AgIrSO [P2/c]; ML-HSE06; estimated band gap: 1.24 eV
LiAlSiO4 [P212121]; ML-HSE06; estimated band gap: 6.99 eV
Na3MgI2O6 [P-1]; ML-HSE06; estimated band gap: 2.37 eV
Co3FeO4 [Pm-3m]; ML-GW (G0W0 from HSE06); estimated band gap: 2.08 eV
Sr15Ni16NbO48 [P1]; ML-HSE06; estimated band gap: 2.33 eV
La4Te3 [Cmmm]; ML-HSE06; estimated band gap: 0.00 eV
Ba2(CN2)BrI [P1]; ML-HSE06; estimated band gap: 4.97 eV
Ge16Se21S7F8 [P21]; ML-HSE06; estimated band gap: 2.45 eV
Sc2TaZn2Ga3N8 [Pnma]; ML-HSE06; estimated band gap: 3.12 eV
Cs4CrS4 [P42/nmc]; ML-HSE06; estimated band gap: 2.24 eV
Mn2PF6 [C2/c]; ML-HSE06; estimated band gap: 4.28 eV
Li5SrF7 [Fddd]; ML-HSE06; estimated band gap: 9.60 eV
Rb6Na4Ca5H20 [I4/mmm]; an ML model of an optimally tuned hybrid; estimated band gap: 5.48 eV
LuNi2CuZn2 [Cmmm]; ML-HSE06; estimated band gap: 0.00 eV
GaS2F3 [C2/c]; ML-HSE06; estimated band gap: 3.27 eV
Fr2LiAl3F12 [R-3m]; ML-DD-RSH-CAM with spin-orbit coupling; estimated band gap: 11.15 eV